crystal; space group; case; theory; remark; result
defect-spinel Al2S3; -; Al_i, at the allowed chemical potentials that minimize its formation energy; ML-r²SCAN with HSE06 band edges; further charges may be stable; formation energy with the Fermi level at midgap -0.93 eV
bct In; -; dilute Zr solute; ML-r2SCAN; -; enthalpy of solution from the pure element -0.50 eV
Au3BaMg2 (11-21) surface; P6/mmm; -; ML-r2SCAN; -; work function 3.12 eV
In0.1875Ga0.8125As0.5625P0.4375/Al0.375Ga0.625As0.625P0.375 on GaAs(001); -; -; ML-HSE06 + SOC; this method failed a lab check; valence band lineup (In0.1875Ga0.8125As0.5625P0.4375 measured from Al0.375Ga0.625As0.625P0.375) 0.16 eV
Sr2Cu2Si2BPt2; P-43n; -; ML-r2SCAN; -; ωp 3.61 eV
non-crystalline Ti17.2Bi12.1Ta5.2O65.5; -; -; ML-r²SCAN+rVV10; a learned potential made the glass; Young's modulus of elasticity 85 GPa
amorphous Si71Y23Zr6 oxide; -; -; ML-r²SCAN+rVV10; a learned potential made the glass; Young's modulus of elasticity 77 GPa
Ba3In2O18Ra3W4; C2/c; -; ML-r²SCAN+U; -; effective mass of electrons 3.4 m0
Cd2Mg3Bi2Cu4O12; I4/mmm; -; ML-r²SCAN+rVV10; -; estimated energy band gap 0.14 eV
CsNaO; I4/mmm; C on O's site; ML-r²SCAN+rVV10 with HSE06 band edges; further charges may be stable; (0/1-) level relative to the valence band maximum 2.98 eV
La2Mo4O15; P21/c; -; ML-r2SCAN; without LO-TO splitting; highest optical phonon frequency at Γ 974 cm^-1
Ba3Be on amorphous HfO2; -; -; ML-r2SCAN; "a learned potential made the glass; this method failed a lab check"; gate electrode EWF 3.25 eV